Estimates from a network trained on simulations for possibly hypothetical materials (not calculations):

At the ML-r2SCAN meta-GGA level, W<sub>7</sub>Zr(001) surface (No. 123) shows a surface energy per unit area of 3.47 J/m^2. According to ML-r²SCAN+rVV10, In<sub>2</sub>CuSe<sub>4</sub> (No. 227) has an estimated bandgap of 0.00 eV. According to ML-r2SCAN meta-GGA, Y<sub>2</sub>Si<sub>2</sub>B<sub>4</sub>O<sub>13</sub> (No. 227) has a shear elastic modulus of 144 GPa. According to ML-r2SCAN meta-GGA, Pd<sub>6</sub>Cu<sub>6</sub>Co<sub>5</sub>Y<sub>5</sub> (No. 1) has a plasma energy of 2.44 eV.